Formula, Space group, Case, Theory, Remark, Result
Ni2CdMoO6, I4/m, "neutral vacant O site, O-rich regime", ML-r²SCAN, -, defect formation energy 3.76 eV
single-layer PtSe2/Sc(0001) interface, -, -, ML-r2SCAN+rVV10 with HSE06 band edges, this method failed a lab check, electron barrier 1.38 eV
"GaSb/Hg0.625Mg0.375Se0.75Te0.25 heterostructure, strained to InAs (110)", -, -, ML-HSE06 + SOC, this method failed a lab check, hole barrier from the first layer into the second 0.95 eV
Be2Si2As3P(30-1) surface, C2, from the bulk band edges, ML-r2SCAN+rVV10, -, ionization potential 5.49 eV